Estimates from a network trained on simulations for real and hypothetical materials (not simulated directly):

Within ML-DFT (r2SCAN), MgGa$_{6}$Co$_{2}$ in C2/m is found to have a reflectance (550 nm) of 56.8 %.

SrRhAl3 in I4mm was studied in ML-DFT (r2SCAN), where its reflectance (550 nm) equals 65.8 %.

Within ML-DFT (r2SCAN), Y4AlZn3Cu5Pt11 in R-3m is found to have a reflectance (550 nm) of 57.6 %.

ZrTaCu$_{2}$Ge$_{4}$ in P4mm was studied in ML-DFT (r2SCAN), where its reflectance (550 nm) equals 56.5 %.